Surrogate-model predictions

Within estimated DFT-HSE06, W on Hf's site next to interstitial O in HfO2 (space group Pca21) is found to have an Eb ((W_Hf–O_i)^3- formed from W_Hf^1- + O_i^2-, isolated defects minus complex) of 0.04 eV.
Interstitial C next to interstitial Cl in wurtzite AlN (space group P63mc) was studied in surrogate DFT-HSE06, where its Eb ((C_i–Cl_i)^0 formed from C_i^0 + Cl_i^0, isolated defects minus complex) equals 1.9 eV.
Within estimated DFT-HSE06, the Fe-Fe pair (Fe_i–Fe_i) in diamond cubic Si (space group Fd-3m) (remark: shallow levels aren't counted) is found to have a transition level ε(2+/1+) measured from the VBM of 0.39 eV.
The Al-H pair (Al_Si–H_i) in quartz (SiO2) (space group P3221) was studied in estimated DFT-HSE06, where its Eb (Fermi energy at mid-gap, isolated defects minus complex) equals 1.68 eV.
The Si-Sn pair (Si_Zn–Sn_Zn) in zinc-blende ZnSe (space group F-43m) was studied in ML-predicted DFT-HSE06 (remark: shallow levels aren't counted), where its transition level ε(4+/2+) measured down from the CBM equals 1.64 eV.
The N-O pair (N_O–O_i) in monoclinic ZrO2 was studied in surrogate DFT-HSE06, where its Eb ((N_O–O_i)^6+ formed from N_O^4+ + O_i^2+, isolated defects minus complex) equals 0.9 eV.
The Ag–vacancy pair moving on the N sublattice in WC-type TaN was studied in ML-estimated DFT-r2SCAN, where its migration barrier equals 5.08 eV.
Within ML-estimated DFT-HSE06, Cl on C's site next to Cl on C's site in 4H-SiC (space group P63mc) is found to have an Eb (neutral defects, isolated defects minus complex) of 1.17 eV.
Sr on Ga's site next to a vacancy of Ga in beta-Ga2O3 (space group C2/m) was studied in estimated DFT-HSE06 (remark: shallow levels aren't counted), where its transition level ε(1+/0) measured from the VBM equals 1.3 eV.
The Zn-O pair (Zn_Y–O_i) in cubic Y2O3 (space group Ia-3) was studied in estimated DFT-HSE06 (remark: shallow levels aren't counted), where its transition level ε(1+/0) measured from the VBM equals 1.18 eV.
Within ML-DFT-HSE06, the Be-Si pair (Be_Si–Si_N) in beta-Si3N4 is found to have an Eb (Fermi energy at the conduction band edge, isolated defects minus complex) of -0.83 eV.
Within estimated DFT-r2SCAN, diffusion of interstitial vanadium in zircon-type HfSiO4 (q=+1) is found to have a migration barrier of 0.82 eV.
Within estimated DFT-r2SCAN, diffusion of interstitial Cd in θ-Al2O3 (q=0) is found to have a migration barrier of 0.6 eV.
Within ML-DFT-r2SCAN, diffusion of interstitial Co in tetragonal SnO (q=+3) is found to have a migration barrier of 0.88 eV.
Within surrogate DFT-HSE06, the Ga-K pair (Ga_i–K_i) in 3C-GaP is found to have an Eb (neutral defects, isolated defects minus complex) of 1.02 eV.
Within ML-DFT-r2SCAN, Cu migration by the interstitial mechanism in Y3Al5O12 (space group Ia-3d) (garnet, charge 0) is found to have a migration barrier of 0.27 eV.
The C-Ca pair (C_P–Ca_In) in zinc-blende InP was studied in surrogate DFT-HSE06 (remark: shallow levels aren't counted), where its transition level ε(2+/1+) measured down from the CBM equals 1.34 eV.
The La-vacancy pair (La_Ga–Va_Zn) in InGaZnO4 (space group P2/m) (an ordered alloy) was studied in surrogate DFT-HSE06 (remark: shallow levels aren't counted), where its transition level ε(1+/0) measured from the VBM equals 1.2 eV.
The Ga-Zr pair (Ga_Ge–Zr_Ge) in tetragonal GeO2 was studied in ML-predicted DFT-HSE06 (remark: shallow levels aren't counted), where its transition level ε(0/1−) measured from the VBM equals 0.31 eV.
C migration by the interstitial mechanism in GaAs (space group F-43m) (zinc-blende, charge -2) was studied in ML-estimated DFT-r2SCAN, where its migration barrier equals 1.04 eV.
Within surrogate DFT-HSE06, the As-Cl pair (As_O–Cl_i) in cubic Sc2O3 (remark: shallow levels aren't counted) is found to have a transition level ε(6+/4+) measured from the VBM of 1.01 eV.
Within surrogate DFT-HSE06, the Ge-Na pair (Ge_Ga–Na_Ga) in wurtzite GaN is found to have an Eb ((Ge_Ga–Na_Ga)^0 formed from Ge_Ga^1+ + Na_Ga^1-, isolated defects minus complex) of 0.7 eV.
Within ML-DFT-HSE06, the O-Sr pair (O_Sb–Sr_Ga) in zinc-blende GaSb is found to have an Eb ((O_Sb–Sr_Ga)^1- formed from O_Sb^0 + Sr_Ga^1-, isolated defects minus complex) of 1.33 eV.
Within ML-DFT-HSE06, the Cl-Na pair (Cl_O–Na_i) in hexagonal La2O3 (remark: shallow levels aren't counted) is found to have a transition level ε(4+/2+) measured down from the CBM of 4.89 eV.
Within ML-estimated DFT-HSE06, the S-Y pair (S_O–Y_Ti) in rutile TiO2 (space group P42/mnm) is found to have an Eb ((S_O–Y_Ti)^5+ formed from S_O^6+ + Y_Ti^1-, isolated defects minus complex) of 0.48 eV.
Within estimated DFT-HSE06, I on Te's site next to Zn on Cd's site in zinc-blende CdTe (space group F-43m) is found to have an Eb (neutral defects, isolated defects minus complex) of 0.07 eV.
The Ti-Zn pair (Ti_Sn–Zn_Sn) in rutile SnO2 (space group P42/mnm) was studied in ML-predicted DFT-HSE06, where its Eb ((Ti_Sn–Zn_Sn)^1- formed from Ti_Sn^0 + Zn_Sn^1-, isolated defects minus complex) equals 0.63 eV.
Diffusion of interstitial Sb in zircon-type ZrSiO4 (q=0) was studied in ML-estimated DFT-r2SCAN, where its migration barrier equals 0.39 eV.
Within ML-predicted DFT-HSE06, the Fe-N pair (Fe_i–N_i) in C (space group Fd-3m) is found to have an Eb ((Fe_i–N_i)^1+ formed from Fe_i^1+ + N_i^0, isolated defects minus complex) of 2.98 eV.
Diffusion of interstitial Mo in cuprite Cu2O (q=+3) was studied in estimated DFT-r2SCAN, where its migration barrier equals 0.92 eV.
The complex formed by an iron substitutional on cerium and a cerium-site vacancy in cubic CeO2 was studied in ML-estimated DFT-HSE06 (remark: shallow levels aren't counted), where its transition level ε(2−/3−) measured from the VBM equals 1.59 eV.
Within estimated DFT-HSE06, the N-P pair (N_O–P_Mg) in MgO (space group Fm-3m) is found to have an Eb (neutral defects, isolated defects minus complex) of 4.92 eV.